Estimated by a model fitted to DFT

Au(111)/WTe2(001) interface; ML-r²SCAN+rVV10; interfacial work of separation: 0.6 J/m²
Nb3Au(111)/Nb3Sn(111) interface; ML-r²SCAN+rVV10; interfacial work of separation: 4.4 J/m²
CaMg2N2(0001)/SiC(111)B [F-43m] interface; ML-r²SCAN+rVV10; interfacial work of separation: 2.7 J/m²
LaRh(111)/TiO2(101) [I41/amd] interface; ML-r²SCAN+rVV10 (remark: this method failed a lab check: work of separation); interfacial work of separation: 1.6 J/m²
La2BiO2(103)/NbSi2(0001) interface; ML-r²SCAN+rVV10; interfacial work of separation: 1.7 J/m²
δ-NbN(100)/Co2MnGa(100) interface; ML-r²SCAN+rVV10; interfacial work of separation: 3.2 J/m²
Ca(001) on ZnTiO3(0001) (ilmenite structure); ML-r²SCAN+rVV10 (remark: this method failed a lab check: a work of adhesion's change between two substrates); interfacial work of separation: 2.1 J/m²
CuInSe2(101)/MgI2(0001) interface; ML-r²SCAN+rVV10; interfacial work of separation: 0.2 J/m²
PtAl(111)/In(101) interface; ML-r²SCAN+rVV10; interfacial work of separation: 2.4 J/m²
SrGa2Te4(010)/trigonal La2O3(0001) interface; ML-r²SCAN+rVV10; interfacial work of separation: 0.6 J/m²
Pm-3n Nb3Pt(100) on I4/mmm In(001); ML-r²SCAN+rVV10; interfacial work of separation: 2.8 J/m²
CdCN2(01-12)/KBr(110) interface; ML-r²SCAN+rVV10; interfacial work of separation: 0.4 J/m²
Nb3Te(111)/CuS(0001) interface; ML-r²SCAN+rVV10; interfacial work of separation: 3.8 J/m²
I4/mmm Pa(101) on Cmce LaOS(201); ML-r²SCAN+rVV10 (remark: this method failed a lab check: work of separation); interfacial work of separation: 2.9 J/m²
Pd(111) deposited on LiTaO3(11−20); ML-r²SCAN+rVV10 (remark: this method failed a lab check: a work of adhesion's change between two substrates); interfacial work of separation: 1.2 J/m²
TiN(001) on TiO2-ended BaTiO3(001) (cubic perovskite structure); ML-r²SCAN+rVV10 (remark: this method failed a lab check: a work of adhesion's change between two substrates); interfacial work of separation: 1.8 J/m²
Al(111) on Al-ended Ta2AlC(0001) (211 MAX structure); ML-r²SCAN+rVV10 (remark: this method has passed no lab check, and failed one on pairs that react); interfacial work of separation: 2.4 J/m²
VRh3(111)/SrPd5(10-10) interface; ML-r²SCAN+rVV10; interfacial work of separation: 3.8 J/m²
Na2HgO2(001)/LiZnN(110) interface; ML-r²SCAN+rVV10; interfacial work of separation: 1.1 J/m²
Ba3SnO(100)/Sr3BiN(100) interface; ML-r²SCAN+rVV10 (remark: this method failed a lab check: work of separation); interfacial work of separation: 1.1 J/m²
Hf(0001)/YGa2(10-11) interface; ML-r²SCAN+rVV10; interfacial work of separation: 3.1 J/m²
PdHg(111)/Ba2PdF6(100) interface; ML-r²SCAN+rVV10 (remark: this method failed a lab check: work of separation); interfacial work of separation: 0.6 J/m²
P63/mmc Lu(0001) on Fm-3m NaBr(100); ML-r²SCAN+rVV10 (remark: this method failed a lab check: work of separation); interfacial work of separation: 0.6 J/m²
Bi(0001) deposited on IrO2(110); ML-r²SCAN+rVV10 (remark: this method has passed no lab check, and failed one on pairs that react); interfacial work of separation: 1.2 J/m²